Estimated by a model fitted to DFT

We ran ML-predicted r2SCAN+rVV10 on Fm-3m AgBr(111) on P4/nmm PrOI(001) and found that its work per unit area to separate the interface into two free surfaces is 0.27 J/m^2.